Surrogate-model predictions

R3c BiFeO3(11-20) on Cc Ga2Se3(010) / ML-estimated r²SCAN+rVV10 / work per unit area to separate the interface into two free surfaces: 1.25 J m⁻²
Fe₂O₃(101̄1) [R3̄c]/BaTe(100) [Fm3̄m] junction / ML-estimated r²SCAN+rVV10 / work per unit area to separate the interface into two free surfaces: 1 J m⁻²
CoPt(100) [P4/mmm]/Pt(100) [Fm3̄m] junction / ML-estimated r²SCAN+rVV10 / work per unit area to separate the interface into two free surfaces: 4.81 J m⁻²
ZrW₂(111) [Fd3̄m]/Si₂N₂O(100) [Cmc2₁] junction / ML-estimated r²SCAN+rVV10 (remark: this method failed a lab check: work of separation) / work per unit area to separate the interface into two free surfaces: 3.92 J m⁻²
CuAu(101) in contact with IrO₂(101) (rutile type) / ML-estimated r²SCAN+rVV10 (remark: this method has passed no lab check, and failed one on pairs that react) / reversible work per unit area to separate the interface into two free surfaces: 1.8 J m⁻²
Ti₃B₄(001) [Immm]/InSb(110) [F4̄3m] junction / ML-estimated r²SCAN+rVV10 (remark: this method failed a lab check: work of separation) / work per unit area to separate the interface into two free surfaces: 1.94 J m⁻²
Cmcm TiSi2(010) on Fd-3m ScNi2(111) / ML-estimated r²SCAN+rVV10 / work per unit area to separate the interface into two free surfaces: 4.24 J m⁻²
In(110) [I4/mmm]/MoO₂(001) [P4₂/mnm] junction / ML-estimated r²SCAN+rVV10 / work per unit area to separate the interface into two free surfaces: 1.06 J m⁻²
NiSb₂(101) [Pnnm]/P(010) [Cmce] junction / ML-estimated r²SCAN+rVV10 (remark: this method failed a lab check: work of separation) / work per unit area to separate the interface into two free surfaces: 0.41 J m⁻²
Ba₂PdF₆(100) [Cmce]/TbNiSb(100) [F4̄3m] junction / ML-estimated r²SCAN+rVV10 / work per unit area to separate the interface into two free surfaces: 1.67 J m⁻²
MgPd(111) [Pm3̄m]/ZrH₂(101) [I4/mmm] junction / ML-estimated r²SCAN+rVV10 / work per unit area to separate the interface into two free surfaces: 2.26 J m⁻²
TiB₂(101̄2) [P6/mmm]/CuI(110) [F4̄3m] junction / ML-estimated r²SCAN+rVV10 (remark: this method failed a lab check: work of separation) / work per unit area to separate the interface into two free surfaces: 1.72 J m⁻²
Sc(0001) in contact with WSi-terminated W₅Si₃(110) (W5Si3 type) / ML-estimated r²SCAN+rVV10 (remark: this method has passed no lab check, and failed one on pairs that react) / reversible work per unit area to separate the interface into two free surfaces: 3.98 J m⁻²
PrPt₂(110) [Fd3̄m]/LuS(100) [Fm3̄m] junction / ML-estimated r²SCAN+rVV10 / work per unit area to separate the interface into two free surfaces: 2.27 J m⁻²
P21/c Co2Al9(001) on P63/mmc La(0001) / ML-estimated r²SCAN+rVV10 / work per unit area to separate the interface into two free surfaces: 2.54 J m⁻²
NbPd₃(001) [I4/mmm]/Sb₂Se₃(100) [Pnma] junction / ML-estimated r²SCAN+rVV10 (remark: this method failed a lab check: work of separation) / work per unit area to separate the interface into two free surfaces: 2.41 J m⁻²